Ti₀.₆Zn₀.₄O₁.₆ on top of 1L MoS₂ by ML-r²SCAN with hybrid band edges (remark: a learned potential made the glass; this method failed a lab check) → electron barrier 1.19 eV
Fm-3m MnO(100) on P42/mnm TiO2(110) by ML-r²SCAN+rVV10 (remark: this method failed a lab check) → work of separation 1.05 J/m²
copper, dilute Ba solute by ML-r²SCAN → heat of solution from its element 4.31 eV
aluminium tantalate (#12), Si_Al defect, in the growth regime where the defect forms most readily by ML-r²SCAN with HSE06 band edges (remark: further charges may be stable) → formation energy with Fermi level in mid gap -0.46 eV